crystal	space group	system	functional	surface formation energy [J m⁻²]
Sr3B2S6	C2/c	(10-1) surface	ML-r2SCAN+rVV10	0.48